- PtMo2Mg3Sr6O15 (P-1): ML-r2SCAN static dielectric constant 21.5
- CdAg2SiSe3S (P1): ML-HSE06 static dielectric constant 9.2
- Cu3Er2TlSe5 (Cmcm): ML-r2SCAN static dielectric constant 20.7
- GeTeO5 (P21/c): ML-r2SCAN static dielectric constant 10.9